# Neural-network predictions for known or invented materials (not simulated directly)

| formula | method | remark | result |
|---|---|---|---|
| β-Al1.25In0.25Ga0.5O3/β-Al0.5In0.25Ga1.25O3 grown on β-Ga2O3(001) | an ML model of a dielectric-dependent hybrid+SOC | this method failed a lab check | valence-band edge of β-Al1.25In0.25Ga0.5O3 above that of β-Al0.5In0.25Ga1.25O3 -0.28 eV |
| SrHf0.75Ti0.25O3/Na0.5Ag0.5TaO3 grown on BaHf0.75Ge0.25O3(001) | an ML model of a dielectric-dependent hybrid+SOC | this method failed a lab check | valence-band edge of SrHf0.75Ti0.25O3 above that of Na0.5Ag0.5TaO3 -0.61 eV |